Task: estimate the ML-HSE06 result for La on Sr's site in SrY2S4 (Pnma) (remark: further charges may be stable).
Answer: (+/0) CTL above the VBM 2.68 eV